Surrogate-model predictions

When interstitial Cu next to interstitial O in alpha-Al2O3 is calculated with surrogate HSE06, the binding energy for all-neutral constituents is 4.56 eV. We ran ML-estimated HSE06 on Cu at an interstitial site directly beside the La_In substitutional defect in zinc-blende InP and found that its binding energy (positive if they attract) (between neutral defects) is 0.12 eV. When the In-on-Hf substitution and the Se-on-O substitution side by side in polar orthorhombic HfO2 is calculated with estimated HSE06, the association energy for In_Hf(-1) + Se_O(+2) → In_Hf–Se_O(+1) is 0.86 eV. When a nearest-neighbor pair of interstitial N and substitutional Sb on the C sublattice in 4H-SiC is calculated with surrogate HSE06, the stabilization energy of the pair in Sb_C(+1) + N_i(-1) → Sb_C–N_i(0) is 0.54 eV.